crystal & method & remark & density [g/cm³] \\
\hline
amorphous W77Nb23 oxide & ML-r²SCAN+rVV10 & a learned potential made the glass & 5.0 \\